Rough figures, taken from calculations and perturbed at random

## HfO2 (hafnia) (Pca21, orthorhombic), N substitutional on O
approximate DFT-HSE06 results
(+/0) charge transition level above the VBM: 1.75 eV